ML estimates for known or invented materials

We ran ML-r2SCAN on BH₁₈C₁₃N₁₂Cl₇ in P1̄ and found that its electronic part of the relative permittivity at the r²SCAN level is 2.88.
When Fm3̄m SnTe (100) on top of P4₂/mnm CrO₂ (101) is calculated with ML-r2SCAN+rVV10 (remark: this method failed a lab check), the interfacial work of separation is 1.21 J/m².
We ran ML-HSE06 on LiBeTiF7 in Cm and found that its high-frequency dielectric constant is 2.04.
When Hf₄Co₂C in Fd3̄m is calculated with ML-r2SCAN, the predicted electronic band gap is 0.00 eV.
We ran ML-HSE06 on the point defect Vac_Li in Li₁₂Ge₂S₅ in R3̄m (remark: further charges may be stable) and found that its charge-state transition level (0/1-) referenced to the VBM is 0.23 eV.
We ran ML-r2SCAN on the (110) surface of Mg2Sc2SiSnRh2 in P-4m2 and found that its surface energy per unit area is 1.18 J/m².
When the point defect Sb_Al in beta-AlF₃ (in the growth limit that most favours this defect) is calculated with ML-r2SCAN with HSE06 band edges (remark: further charges may be stable), the midgap formation energy is 1.71 eV.
We ran ML-PBEsol on NiCo₂Al₄ in Cmcm and found that its B0 is 162 GPa.
When the point defect Mo_Ga in GaTaO₄ in Pnc2 is calculated with an ML model of the study of a defect (r2SCAN, against HSE06's band edges) (remark: further charges may be stable), the energy of formation of the defect with the Fermi energy at the gap centre, in the growth limit that favours it is -0.44 eV.
When a film of largely disordered BaRe on Al₂O₃ is calculated with ML-r2SCAN (remark: a learned potential made the glass), the unrelaxed interfacial separation energy per unit area is 2.56 J/m².
We ran ML-r2SCAN on Cs₂BaZr₂O₆ in I4/mmm and found that its ΔEf is -3.05 eV atom⁻¹.
We ran ML-r2SCAN on Na9Sc3In4P15Pt31 in P-6m2 and found that its ΔEf is -0.75 eV atom⁻¹.
We ran ML-r2SCAN on MnCo₂₀Fe₂B₇ in Fm3̄m and found that its predicted electronic band gap is 0.00 eV.
When monolayer BiOCl on Re(10-10) is calculated with ML-r2SCAN+rVV10 with HSE06 band edges (remark: this method failed a lab check), the Ec − EF at the interface is -0.33 eV.
When Sc₄Cu₃Ni₂Sn₃Pt₃ in F4̄3m is calculated with ML-r2SCAN, the plasma frequency ωp is 3.54 eV.
When As on Te's site in CdMgTe2 in P3m1 (in the growth that favours it most) is calculated with ML-r2SCAN+rVV10 with HSE06 band edges (remark: further charges may be stable), the midgap formation energy is 0.55 eV.